Machine-learning estimates, not calculations

According to ML-predicted r2SCAN+rVV10, a film of hexagonal Mg(0001) on orthorhombic InVO4(010) (remark: this method failed a lab check: work of separation) has a work of separation per unit area of 2 J/m^2.

At the ML-predicted r2SCAN+rVV10 level, a film of cubic CuS2(110) on orthorhombic NbB(010) shows a work of separation per unit area of 4.1 J/m^2.